Machine-learning estimates, not calculations

ML-estimated HSE06 gives an extra Be atom between lattice sites adjacent to one Fe atom in place of a host Al atom in α-Al2O3 a binding energy (positive if they attract) (between neutral defects) of 3.21 eV.

ML-predicted HSE predicts that Li on Si's site next to interstitial vanadium (V, which isn't a vacancy) in α-quartz SiO2 [P3221] (remark: shallow levels aren't counted) has a (2-/-) double acceptor level above the valence band of 5.21 eV.

ML-predicted HSE06 gives a complex of Ba substituting for Si and a Ni_i interstitial in diamond cubic Si (remark: shallow levels aren't counted) a transition level above valence band (+2/+1) of 0.12 eV.

ML-estimated HSE06 predicts that Fe at an Al site paired with a Mo atom occupying an Al site in 2H-AlN (remark: shallow levels aren't counted) has a E(+2/+1) − E_VBM of 1.9 eV.